Values estimated by a neural network for materials that may not exist (not calculations):

Q: What does ML-DFT (r2SCAN) give for Nb5Ni6Sn6 (Cm)?
A: The elastic constant (C12) is 95 GPa.